GaAlF6 (space group Fm-3m), (100) surface by ML-r²SCAN → ionization potential 10.2 eV
In2O7Pt2 (space group Imma), (001) surface by ML-r²SCAN → ionization potential 5.9 eV
F4FrMg (space group P21/c), (102) surface by ML-r²SCAN+U → ionization potential 7.7 eV
F6ScY (space group Fm-3m), (211) surface by ML-r²SCAN → ionization potential 9.0 eV
CaSrRuSbO6 (space group P-3m1), (10-13) surface by ML-r²SCAN → ionization potential 4.2 eV
BeTe2Zn (space group P-4m2), (112) surface by ML-r²SCAN → ionization potential 5.5 eV
Ca3S2Te (space group P-3m1), (20-21) surface by ML-r²SCAN+rVV10 → ionization potential 4.4 eV
ordered Al2Te0.5Se2.5 (space group Pmn21), (010) surface by ML-r²SCAN+D4 → ionization potential 6.0 eV